Machine-learning estimates, not calculations

With ML-hybrid DFT (HSE06), we obtain for Zn on Ca's site next to a vacancy of Ca in CaF2 (Fm-3m) a pair binding energy (E_F = E_v + E_g/2, energy cost of separating the pair) of 0.28 eV.

Calculations on B on C's site next to vanadium (V, which isn't a vacancy) on Si's site in 3C-SiC (F-43m) with ML-hybrid DFT (HSE06) yield a pair binding energy (B_C′ + vanadium_Si^× ⇌ (B_C-vanadium_Si)′, energy cost of separating the pair) of 0.09 eV.

With estimated hybrid DFT (HSE06), we obtain for the C–Ge complex (C_O–Ge_Mg) in magnesium oxide (MgO) a pair binding energy (C_O^× + Ge_Mg^•• ⇌ (C_O-Ge_Mg)^••, energy cost of separating the pair) of 1.45 eV.

Calculations on Fe on Si's site next to interstitial H in α-quartz SiO2 (P3221) with surrogate hybrid DFT (HSE06) yield a pair binding energy (n-type limit, E_F = E_c, energy cost of separating the pair) of -0.78 eV.

With ML-predicted hybrid DFT (HSE06), we obtain for Cu on In's site next to Re on In's site in bixbyite In2O3 (Ia-3) a pair binding energy (Fermi level at the host's own trapped hole's level, energy cost of separating the pair) of 0.24 eV.

Calculations on the C–Ga complex (C_P–Ga_P) in indium phosphide (InP) with ML-predicted hybrid DFT (HSE06) yield a pair binding energy (C_P′ + Ga_P^• ⇌ (C_P-Ga_P)^×, energy cost of separating the pair) of 0.66 eV.

With ML-hybrid DFT (HSE06), we obtain for the N–F complex (N_C–F_i) in carbon (C) (Fd-3m) a pair binding energy (neutral pair from neutral constituents, energy cost of separating the pair) of 5.68 eV.

With estimated hybrid DFT (HSE06), we obtain for the Mg–Na complex (Mg_Ga–Na_i) in gallium antimonide (GaSb) a pair binding energy (Mg_Ga′ + Na_i^• ⇌ (Mg_Ga-Na_i)^×, energy cost of separating the pair) of 0.33 eV.

Calculations on the Ru–Sn complex (Ru_Ge–Sn_Ge) in germanium (Ge) with surrogate hybrid DFT (HSE06) yield a pair binding energy (Ru_Ge^• + Sn_Ge^× ⇌ (Ru_Ge-Sn_Ge)^•, energy cost of separating the pair) of 0.1 eV.

Calculations on vacancy-mediated Te diffusion on the O sublattice in hexagonal lanthanum oxide (+2 charge state) with surrogate DFT (r2SCAN) yield a migration barrier of 2.27 eV.

With estimated hybrid DFT (HSE06), we obtain for the P–Ta complex (P_O–Ta_Hf) in ferroelectric orthorhombic hafnium oxide a pair binding energy (P_O^••• + Ta_Hf^• ⇌ (P_O-Ta_Hf)^••••, energy cost of separating the pair) of -0.04 eV.

Calculations on the F–Ta complex (F_N–Ta_Si) in disilicon dinitride oxide (Si2N2O) (Cmc21) with ML-estimated hybrid DFT (HSE06) yield a pair binding energy (F_N′ + Ta_Si′ ⇌ (F_N-Ta_Si)′′, energy cost of separating the pair) of 1.99 eV.